Estimated by a model fitted to DFT

According to ML-predicted HSE06, the Y_Ga substitutional defect in the first coordination shell of the Li_i defect in wurtzite GaN (space group P63mc) has a binding energy evaluated at the valence band's top of 0.11 eV.
According to ML-estimated HSE06, the Ba_Hf substitutional defect in the first coordination shell of an extra Mn atom between lattice sites in m-HfO2 has an association energy for Ba_Hf(0) + Mn_i(+4) → Ba_Hf–Mn_i(+4) of 0.62 eV.